P3121 BeF2(10-11) on I4/mmm Ca4As2O(001) / ML-r2SCAN+rVV10 with HSE06 band edges / valence offset (film less substrate): -7.19 eV
Fm-3m BaTe(100)/F-43m GaP(110) heterostructure, coincidence cell 2 / ML-r2SCAN+rVV10 with HSE06 band edges / valence offset (film less substrate): 0.06 eV
F-43m ZnTe(110)/F-43m AlAs(110) heterostructure / ML-r2SCAN+rVV10 with HSE06 band edges / valence offset (film less substrate): 0.24 eV
Fd-3m ZnGa2O4(100)/Pnma YF3(010) heterostructure / ML-r2SCAN+rVV10 with HSE06 band edges / valence offset (film less substrate): 2.05 eV
Pnma SrZrO3(010)/I4/mmm Ba2PbO4(001) heterostructure / ML-r2SCAN+rVV10 with HSE06 band edges / valence offset (film less substrate): -0.24 eV
P6_3mc CuI(11-20)/R-3m RbLuO2(0001) heterostructure / ML-r2SCAN+rVV10 with HSE06 band edges / valence offset (film less substrate): -1.49 eV
F-43m GaSb(110) on C2/c Y2MoO6(100) / ML-r2SCAN+rVV10 with HSE06 band edges / valence offset (film less substrate): 2.66 eV
P-3m1 MgCl2(0001)/Cmc2_1 Ag5SbS4(110) heterostructure / ML-r2SCAN+rVV10 with HSE06 band edges / valence offset (film less substrate): -2.97 eV